Estimated by a model fitted to DFT

[surrogate HSE06] wurtzite ZnO, interstitial B atom carrying total charge +1: migration energy = 1.24 eV